{"formula": "MgCu₂/ZnO(0001) interface", "xc": "ML-r2SCAN with HSE06 band edges", "remark": "this method failed a lab check", "electron injection barrier [eV]": -0.44}
{"formula": "LaSe/AlGaAs₂(110) interface", "xc": "ML-r2SCAN with HSE06 band edges", "remark": "this method failed a lab check", "electron injection barrier [eV]": 1.03}
{"formula": "Co on O-terminated diamond(001)", "xc": "ML-r2SCAN with HSE06 band edges", "remark": "this method failed a lab check", "electron injection barrier [eV]": 3.47}
{"formula": "LaSi on 4H-SiC(000-1)", "xc": "ML-r2SCAN with HSE06 band edges", "remark": "this method failed a lab check", "electron injection barrier [eV]": 2.07}
{"formula": "Zr₃Ga₂/diamond(110) interface", "xc": "ML-r2SCAN with HSE06 band edges", "remark": "this method failed a lab check", "electron injection barrier [eV]": 4.28}
{"formula": "LaGe/AlSb(001) interface", "xc": "ML-r2SCAN with HSE06 band edges", "remark": "this method failed a lab check", "electron injection barrier [eV]": 0.58}
{"formula": "TaB₂/Si(110) interface", "xc": "ML-r2SCAN with HSE06 band edges", "remark": "this method failed a lab check", "electron injection barrier [eV]": 0.45}
{"formula": "Sc₅Si₃/AlP(001) interface", "xc": "ML-r2SCAN with HSE06 band edges", "remark": "this method failed a lab check", "electron injection barrier [eV]": 0.35}
{"formula": "Be₂Fe/4H-SiC(0001̄) interface", "xc": "ML-r2SCAN with HSE06 band edges", "remark": "this method failed a lab check", "electron injection barrier [eV]": 1.37}
{"formula": "Pd₂Ga/β-Ga₂O₃(2̄01) interface", "xc": "ML-r2SCAN with HSE06 band edges", "remark": "this method failed a lab check", "electron injection barrier [eV]": 0.89}
{"formula": "PdGa/Si(111) interface, with interfacial Ti", "xc": "ML-r2SCAN with HSE06 band edges", "remark": "this method failed a lab check", "electron injection barrier [eV]": 0.52}
{"formula": "NbPt₂/CdSe(0001) interface", "xc": "ML-r2SCAN with HSE06 band edges", "remark": "this method failed a lab check", "electron injection barrier [eV]": -0.26}
{"formula": "CuSe₂/CdTe(001) interface", "xc": "ML-r2SCAN with HSE06 band edges", "remark": "this method failed a lab check", "electron injection barrier [eV]": 0.71}
{"formula": "Ta₅Si₃/O-terminated diamond(111) interface", "xc": "ML-r2SCAN with HSE06 band edges", "remark": "this method failed a lab check", "electron injection barrier [eV]": 3.29}
{"formula": "In/SiGe(001) interface", "xc": "ML-r2SCAN with HSE06 band edges", "remark": "this method failed a lab check", "electron injection barrier [eV]": 0.83}
{"formula": "Ti3Ga on AlN(10-10)", "xc": "ML-r2SCAN with HSE06 band edges", "remark": "this method failed a lab check", "electron injection barrier [eV]": 2.28}